ML-r²SCAN with HSE06 band edges gives Au on Si's site in CaAl2SiS6 (space group Cmce) (remark: further charges may be stable) a transition level above valence band (0/-1) of 1.58 eV.

ML-r²SCAN+rVV10 with HSE06 band edges predicts that a substitutional antimony impurity at the germanium site in GeSe2 (space group P21/c) (remark: further charges may be stable) has a transition level above valence band (0/-1) of 1.51 eV.

ML-DD-RSH-CAM predicts that a substitutional nitrogen impurity at the sulfur site in AgAlSeS (space group Cc) (remark: further charges may be stable) has a transition level above valence band (0/-1) of 0.89 eV.

ML-DD-RSH-CAM predicts that a substitutional magnesium impurity at the indium site in InAlN2 (space group Pna21) (remark: further charges may be stable) has a transition level above valence band (0/-1) of 0.83 eV.

ML-hybrid DFT (HSE06) gives a substitutional nickel impurity at the oxygen site in Sn3O4 (space group P42/mbc) (remark: further charges may be stable) a transition level above valence band (0/-1) of 1.32 eV.

ML-r²SCAN with HSE06 band edges gives a substitutional titanium impurity at the niobium site in Bi7Nb3O18 (space group P1) (remark: further charges may be stable) a transition level above valence band (0/-1) of 0.51 eV.

ML-hybrid DFT (HSE06) predicts that a substitutional potassium impurity at the barium site in Ba3(BO3)P (space group P63/mmc) (remark: further charges may be stable) has a transition level above valence band (0/-1) of 0.10 eV.

ML-hybrid DFT (HSE06) predicts that Li on Mg's site in Mg3WN4 (space group Pmn21) (remark: further charges may be stable) has a transition level above valence band (0/-1) of 0.61 eV.

ML-r²SCAN with HSE06 band edges gives a hafnium interstitial in ZnHfN2 (space group P3m1) (remark: further charges may be stable) a transition level above valence band (0/-1) of 2.71 eV.

ML-r²SCAN+rVV10 with HSE06 band edges gives a substitutional titanium impurity at the indium site in In3AlAs4 (space group P-43m) (remark: further charges may be stable) a transition level above valence band (0/-1) of 1.18 eV.

ML-hybrid DFT (HSE06) predicts that interstitial Be in BeSi11SnAs6 (space group I4/m) (remark: further charges may be stable) has a transition level above valence band (0/-1) of 1.14 eV.

ML-r²SCAN with HSE06 band edges predicts that a substitutional vanadium impurity at the niobium site in Ba2Nb2O7 (space group Cmc21) (remark: further charges may be stable) has a transition level above valence band (0/-1) of 3.04 eV.

ML-DD-RSH-CAM predicts that a substitutional germanium impurity at the arsenic site in CdAlSiAs3 (space group P31) (remark: further charges may be stable) has a transition level above valence band (0/-1) of 0.33 eV.

ML-r²SCAN with HSE06 band edges predicts that antisite antimony on the aluminum sublattice in AlSbO4 (space group P2/c) (remark: further charges may be stable) has a transition level above valence band (0/-1) of 4.27 eV.

ML-r²SCAN with HSE06 band edges predicts that P on S's site in Cd4CuS5 (space group R3m) (remark: further charges may be stable) has a transition level above valence band (0/-1) of 0.68 eV.

ML-r²SCAN with HSE06 band edges gives a vacant gallium site in GaNaCdSiSe4 (space group I-4) (remark: further charges may be stable) a transition level above valence band (0/-1) of 0.54 eV.